Surrogate-model predictions

estimated HSE06 run on diamond-cubic Ge (Fd-3m), O on Ge's site next to interstitial Na (remark: shallow levels aren't counted) finished: location of ε(0/-1) above the valence band edge = 0.48 eV